Machine-learning estimates, not calculations

monoclinic Ga2O3, Y at a site normally held by Ga adjacent to N occupying one O site by ML-predicted HSE06 (remark: shallow levels aren't counted) => ε(+2/+1) referenced to the valence band edge 1.1 eV